SrFe$_3$P$_3$O$_{12}$ [Imma, No. 74] / ML-r2SCAN+U and HSE06 / low-frequency dielectric constant 9.7
HgK$_2$Te [P4/mmm, No. 123] / ML-r2SCANh / low-frequency dielectric constant 11.7
SiS2F12 [P-3] / ML-r2SCAN+rVV10 and HSE06 / low-frequency dielectric constant 4.33
TiAg$_4$S$_4$ [I$\bar{4}$2m, No. 121] / ML-r2SCAN meta-GGA / low-frequency dielectric constant 9.4